crystal	symmetry	theory	remark	result
V2AuC	P-3m1	ML-r²SCAN	-	G-modulus 87 GPa
BaLa2WO7	P21/c	ML-r²SCAN	-	isotropic average of the lattice thermal conductivity tensor at 300 K without isotopic disorder (phonon Boltzmann equation, r2SCAN meta-GGA) 2.13 W/mK
Ge1 In4 Ir2 La1 Y1	P4/mmm	ML-r²SCAN	-	G-modulus 44.7 GPa
amorphous Si85La12Mg3 oxide	-	ML-r²SCAN	a learned potential made the glass	estimated energy gap including band tails 4.54 eV